Machine-learning estimates for real and hypothetical materials (not first-principles results).

crystal	symmetry	case	functional	remark	result
La5Hf2In4Pd2	P4/m	-	ML-r2SCAN	-	predicted E$_{gap}$ 0.00 eV
Sr$_5$Au$_2$Sb (211)	I4/mcm	-	ML-r2SCAN	-	E$_{surf}$ 0.52 J/m^2
BaO	Fm$\bar{3}$m	neutral missing Ba atom (v$_\text{Ba}$), Ba-rich	ML-r2SCAN	-	ΔE$_f$ 6.93 eV
Zr$_5$Sn$_3$B	P6$_3$/mcm	-	ML-r2SCAN	-	intraband plasma frequency 2.65 eV
junction between KNb$_{0.25}$Sb$_{0.75}$O$_3$ and LaScO$_3$, pseudomorphic on KNbO$_3$(001)	-	-	an ML model of a dielectric-dependent hybrid + spin-orbit coupling	this method failed a lab check	valence-band edge of the first layer above that of the second layer -0.53 eV
KCl(110) (rock salt type) covered by Ti(0001)	-	-	ML-r2SCAN+rVV10 with HSE06 band edges	-	E$_c$ − E$_F$ at the interface 1.15 eV
antimonene monolayer supported on NbN(100)	-	-	ML-r2SCAN+rVV10 with HSE06 band edges	this method failed a lab check	E$_c$ − E$_F$ at the interface 0.53 eV
a-Al$_2$O$_3$–crystalline RuN interface	-	-	ML-r2SCAN	a learned potential made the glass	unrelaxed work of separation 1.38 J/m^2
CdAl$_9$Bi$_2$Sb$_7$S	R3m	-	ML-r2SCAN	-	K$_0$ 52 GPa
Li$_3$Ag$_3$SbAsSe$_6$	R3c	at a temperature of 300 K	ML-r2SCAN+rVV10	-	lattice thermal conductivity without isotope scattering 0.47 W/m·K
Sr solute in hcp Co at 650 K	-	-	ML-r2SCAN	-	ΔG$_{seg}$ at grain boundaries -1.86 eV
ScVPt$_6$	P4/mmm	-	ML-HSE06	-	predicted E$_{gap}$ 0.00 eV
amorphous Co92Si8 oxide	-	-	ML-r2SCAN	a learned potential made the glass	static relative permittivity 12.6
C$_5$H$_7$Cl$_2$NO$_2$	P2$_1$/c	N vacancy migration, ion charge: 2, path: the easiest	ML-HSE06 on a learned potential's paths	-	E$_{mig}$ 1.12 eV
KMgF$_3$	Pnma	Mg-on-K antisite defect (Mg$_\text{K}$), under the most favorable growth conditions for the defect	ML-r2SCAN with HSE06 band edges	further charges may be stable	defect formation energy with E$_F$ halfway between the VBM and CBM -0.65 eV
glassy 44.6La$_2$O$_3$-33.9Al$_2$O$_3$-21.4SiO$_2$ (mol%)	-	-	an ML model of a learned potential	-	mass density ρ$_m$ 4.76 g/cc
Ca$_2$ZnO$_3$	P$\bar{3}$m1	substitutional Al on the Zn site (Al$_\text{Zn}$)	ML-r2SCAN with HSE06 band edges	further charges may be stable	(+/0) donor level above the valence band 4.61 eV
ScAuSn(100) covered by Ag(111)	-	-	ML-r2SCAN+rVV10 with HSE06 band edges	this method failed a lab check	E$_c$ − E$_F$ at the interface 0.24 eV
Ba$_3$Ta$_2$O$_2$(PO$_4$)$_4$	P$\bar{1}$	-	ML-r2SCAN	without LO-TO splitting	highest Γ-point phonon frequency 1186 1/cm
HfTiV$_3$Zn$_3$C$_3$	R$\bar{3}$m	-	ML-PBEsol	-	K$_0$ 164 GPa
PdGa5 on Ge(001)	-	-	ML-r2SCAN with HSE06 band edges	this method failed a lab check	E$_c$ − E$_F$ at the interface 0.65 eV
Ti$_2$LuNb$_6$	C2/m	-	ML-r2SCAN	-	formation enthalpy 0.08 eV atom⁻¹
Cu$_3$Au$_3$Ta$_2$Te$_8$	C222	-	ML-HSE06	-	formation enthalpy -0.32 eV atom⁻¹
LiBr(100)/LaSF(001) heterojunction	-	-	ML-r2SCAN+rVV10 with HSE06 band edges	-	valence-band edge of the film above that of the substrate -0.52 eV
Si4Sn3Ge2O18	P42/mnm	-	ML-r2SCAN	-	modulus of rigidity 142 GPa
La$_2$Tl$_3$Ga$_2$N$_7$	Cm	-	ML-r2SCAN	-	average linear thermal expansivity at T = 300 K 7.5 ppm/K
La$_2$I$_5$Cl	Pm	-	ML-r2SCAN+rVV10	-	hole mass 1.35 m₀
AgSn2	I4/mmm	(110) surface	ML-RPBE	-	adsorption energy of CO calculated with the RPBE functional -0.01 eV
α-In$_2$Se$_3$ monolayer (tetrahedral In down) supported on Cd(10$\bar{1}$0)	-	-	ML-r2SCAN+rVV10 with HSE06 band edges	this method failed a lab check	E$_c$ − E$_F$ at the interface 0.15 eV
PdCoO2 on N-terminated diamond(001)	-	-	ML-r2SCAN with HSE06 band edges	this method failed a lab check	E$_c$ − E$_F$ at the interface 3.40 eV
Ag$_3$CsZr$_3$S$_8$	Cm	-	ML-r2SCAN	-	hole mass 0.76 m₀
CaZnO$_2$	P3$_1$21	-	ML-HSE06	-	static k value 12.6